Estimated by a model fitted to DFT

Calculations on a complex of N at an interstitial site and Cu at the Hf position in monoclinic HfO2 (No. 14) with estimated HSE06 hybrid DFT yield a binding energy (positive if they attract) (Fermi level at the host's own trapped hole's level) of 1.59 eV.